Approximate values from a learned model (not simulated directly)

At the ML-r2SCAN meta-GGA level, LaAuS₂ (Pc) shows a bulk modulus of 48 GPa. According to ML-r2SCAN meta-GGA, Si₀.₈₂La₀.₁₈OxNy glass (N/(N+O) = 0.29) (remark: a learned potential made the glass) has a predicted gap with tail states of 3.4 eV. At the ML-r²SCAN with hybrid band edges level, GaN with an a-Lu₀.₈La₀.₂O₁.₅ overlayer (remark: a learned potential made the glass; this method failed a lab check) shows an electron barrier of 1.4 eV. According to ML-r2SCAN meta-GGA, BaCa₂LaAu (P4/mmm) has a bulk modulus of 25 GPa. According to ML-HSE06 hybrid DFT, MnTiOSe₂ (C2/m) has a predicted band gap of 0.5 eV. According to ML-r²SCAN with HSE06 band edges, the v_Si defect in Mg₃SiO₅ (P4/nmm) (defect formation energy minimized over growth conditions) (remark: further charges may be stable) has a formation energy with Fermi level in mid gap of 4.6 eV. According to ML-r2SCAN meta-GGA, Sm₃Os (Pnma) has a bulk modulus of 59 GPa. According to ML-r²SCAN with HSE06's shift, Ge₂₀Sb₄₅Te₃₅ glass (remark: a learned potential made the glass; this method failed a lab check) has a predicted Tauc gap of 0.3 eV. At the ML-r²SCAN with HSE06 band edges level, Te on Ba's site in BaTe (Fm-3m) (remark: further charges may be stable) shows a transition level above valence band (0/-1) of 1.5 eV. At the ML-r2SCAN meta-GGA level, LiAgPuO₄ (Imma) shows a hole mass of 4 m_e. According to ML-r2SCAN meta-GGA, one bismuth and one oxygen atom with their lattice sites swapped in Bi₃O₄F (C2/c) (charge: 0) has an energy to exchange two nearby atoms of 5.1 eV. According to ML-r²SCAN+rVV10, Ca₃₃H₁₁N₅₆ glass (mass density 2.571 g cm⁻³) (remark: a learned potential made the glass) has a Young's modulus of 111 GPa. According to ML-r2SCAN meta-GGA, V₂Os₃Al (P3̄m1) has a predicted band gap of 0.0 eV. At the ML-r2SCAN meta-GGA level, the neutral v_La defect in La₂P₃N₇ (C2/c) (La-rich conditions) shows a formation energy of 10.7 eV. According to ML-r²SCAN+rVV10 with HSE06 band edges, the Gaᵢ defect in Ga₃InSb₄ (P4̄3m) (remark: further charges may be stable) has a transition level above valence band (+1/0) of 0.6 eV. At the ML-r2SCAN meta-GGA level, largely disordered PtMg/a-Al₂O₃ (remark: a learned potential made the glass) shows a unrelaxed work of separation of 2.9 J/m².